| Crystal | Functional | Remark | Predicted optical band gap E$_g$ from the Tauc plot [eV] |
|---|---|---|---|
| amorphous Ta$_2$O$_5$-HfO$_2$-ZrO$_2$ (36.1 mol% Ta$_2$O$_5$ and 24.5 mol% ZrO$_2$, balance HfO$_2$) | ML-r²SCAN with HSE06's shift | a learned potential made the glass; this method failed a lab check | 4.80 |